formula	space group	case	theory	result
Ta3Cu6Si5Pd3	P-6m2, No. 187	-	ML-DFT-r2SCAN	spectral reflectance R(λ) at 650 nm 52 %
ordered Ge13Te1.5Se0.5	Pm, No. 6	-	ML-r2SCAN+rVV10	AU 0.9
Mg2InBiSb	P2_1/m, No. 11	-	ML-r2SCAN+rVV10	66 component of the elastic stiffness tensor in Voigt notation 18 GPa
Ba3HfAl8	P3m1	-	ML-DFT-r2SCAN	ε″ (interband, 1.25 eV) 31
MnRu2	Cmcm, No. 63	-	ML-DFT-r2SCAN	resistivity–mean free path product along the worst axis 19 ×10⁻¹⁶ Ω m²
PbReBr6	I41/a	-	ML-r2SCAN+rVV10	hole density-of-states effective mass 6 m_e
Li2SrThSe4	P2/m, No. 10	-	ML-r2SCAN+rVV10	predicted direct band gap with SOC 1.9 eV
SbAsPb6I6O8	R3m, No. 160	-	ML-r2SCAN shifted to the HSE06 gap + spin-orbit coupling	RI at 589 nm (along c) 2.6
B22H10I2Cl4	P-1, No. 2	-	ML-r2SCAN + spin-orbit coupling	conduction-band spin splitting Δc 0 meV
Mg2PdN2	Cmcm, No. 63	absolute temperature 300 K	ML-r2SCAN+rVV10	lattice thermal conductivity including grain-boundary scattering (100 nm grains) 9 W m⁻¹ K⁻¹
Mn2NiZnN	P4/mmm, No. 123	-	ML-DFT-r2SCAN	DOS(EF) 0.39 per eV per atom
Sc3O4	P1, No. 1	-	ML-DFT-r2SCAN	predicted direct band gap 0.8 eV